Estimated by a model fitted to DFT

At the surrogate hybrid DFT (HSE06) level, the C-S pair (C$_{\mathrm{O}}$–S$_{\mathrm{O}}$) in corundum (aluminum(III) oxide) shows a binding energy (positive if they attract) (C_O(0) + S_O(0) → C_O–S_O(0)) of 1.26 eV. According to ML-predicted hybrid DFT (HSE06), Be on Hf's site next to interstitial F in monoclinic HfO2 (space group P21/c) has a binding energy (positive if they attract) (between neutral defects) of 0.81 eV.